ML-r2SCAN+rVV10 predicts that Ba2Ca2Bi2S in I4/mmm has a bulk modulus B of 36.2 GPa. ML-r2SCAN with HSE06 band edges gives La_i in Ge5O12Sr2 in P3_221 (in the growth environment that most promotes this defect) (remark: further charges may be stable) an energy of defect formation with the Fermi level at the gap centre of 1.06 eV. ML-r2SCAN+U and HSE06 gives RbFeMo2O8 in P-3 a static εr of 8.6. ML-r²SCAN gives Br9Co2Fr3Na in P2/c a formation energy per atom of -1.33 eV/atom. ML-GGA-PBEsol gives Zr6ZnCu2 in Pnma an estimated electronic band gap of 0.00 eV. ML-r²SCAN gives AlP3 in P-1 a static εr of 12.9. ML-HSE gives Be2GaPTe2 in Cmc2_1 an estimated electronic band gap of 2.16 eV. an ML model of a dielectric-dependent hybrid + spin-orbit coupling predicts that NaSbO3/CaZrO3 on a (001) SrZr0.25Hf0.75O3 substrate (remark: this method failed a lab check) has a conduction band offset of CaZrO3 with respect to NaSbO3 of 3.50 eV. ML-r2SCAN+U gives the Cd2NiO3(100) surface in Pmmn (from the bulk band edges) an ionization potential of 5.05 eV. ML-r²SCAN gives the Mo3Sn(210) surface in Pm-3n an E_vac − EF of 4.39 eV. ML-r2SCAN with HSE06's shift predicts that amorphous Ge24Se56In20 (remark: a learned potential made the glass; this method failed a lab check) has an estimated Tauc bandgap Eg of 1.26 eV. ML-r2SCAN and r2SCAN+rVV10 predicts that Mo3Se2Te4 in P3m1 has a static εr of 15.0. ML-r2SCAN+rVV10 with HSE06 band edges gives rhombohedral RhF3(10-14) covered by cubic C(110) a valence band offset of C with respect to RhF3 of 0.08 eV. ML-r²SCAN predicts that Cu at infinite dilution in Ca in Im-3m has a solution energy E_sol (elemental solute reference) of 0.72 eV. ML-r2SCAN+rVV10 predicts that Al4InLaSb6Si2 in P4/mmm has a Drude plasma frequency of 3.68 eV. ML-HSE06 + spin-orbit coupling predicts that In0.375Ga0.625As0.6875Sb0.3125/In0.5Ga0.5As0.375Sb0.625 on GaSb(110) (remark: this method failed a lab check) has a valence band offset of In0.375Ga0.625As0.6875Sb0.3125 with respect to In0.5Ga0.5As0.375Sb0.625 of -0.12 eV. ML-r2SCAN+rVV10 with HSE06 band edges predicts that Pnnm PtGe2(010) on P-3m1 Ba5Nb4O15(0001) (remark: this method failed a lab check) has a Schottky barrier height for electrons of 0.34 eV. ML-r²SCAN gives the Be6Co4Ge5(10-12) surface in P-6m2 an ionization potential of 4.63 eV. ML-r2SCAN+rVV10 with HSE06 band edges gives 1L ZrS3 contacted by Au(110) (remark: this method failed a lab check) a Schottky barrier height for electrons of 0.11 eV. ML-r2SCAN+rVV10 predicts that the (100) surface of Ca3InSb3 in Cmce (from the bulk band edges) has an ionization potential of 4.01 eV. ML-r2SCAN+rVV10 predicts that the Br4O3Rb3Sn2Tl3(120) surface in P-1 has a surface energy γ of 0.26 J/m2. ML-r2SCAN+rVV10 with HSE06 band edges predicts that P63/mmc La(0001) on Fm-3m K2S(111) (remark: this method failed a lab check) has a Schottky barrier height for electrons of 0.19 eV. ML-r²SCAN predicts that the (100) surface of La3TlC in Pm-3m has an E_vac − EF of 2.57 eV. ML-r2SCAN+rVV10 with HSE06 band edges gives Pt(111) on Mg-ended KMgF3(001) (cubic perovskite structure) a Schottky barrier height for electrons of 5.72 eV.